La₆Al₃Si₆Pt₂₈ in C2/m, #12 by ML-DFT-r2SCAN → formation enthalpy -1.04 eV/atom
La2ZrCo9 in R-3m by ML-DFT-r2SCAN → formation enthalpy 0.03 eV/atom
Rh₄Pt₃Si in I4/mmm, #139 by ML-DFT-r2SCAN → formation enthalpy -0.26 eV/atom
GdS₂H in R3̄m, #166 by ML-rev-vdW-DF2 → formation enthalpy -1.35 eV/atom
AgTlCe₄Li₂S₈ in Cm, #8 by ML-r2SCAN+rVV10 → formation enthalpy -1.83 eV/atom
Ga₃Co₁₂Ge in R3̄m, #166 by ML-DFT-r2SCAN → formation enthalpy -0.06 eV/atom
ThB₂C in R3̄m, #166 by ML-r2SCAN+rVV10 → formation enthalpy -0.56 eV/atom
SnGa₉Mg₄Sr₅ in P2₁/c, #14 by ML-DFT-r2SCAN → formation enthalpy -0.44 eV/atom
NpPaRbO₆ in Imma, #74 by ML-DFT-r2SCAN → formation enthalpy -3.19 eV/atom
LaBa₄Se₃ in P1, #1 by ML-DFT-r2SCAN → formation enthalpy -1.73 eV/atom
Li3Ni10Mn2O16 in P2221 by ML-r2SCAN+U → formation enthalpy -1.50 eV/atom
VTi₂Li₂Cs₄O₆F₃ in C2/m, #12 by ML-r2SCAN+U → formation enthalpy -2.70 eV/atom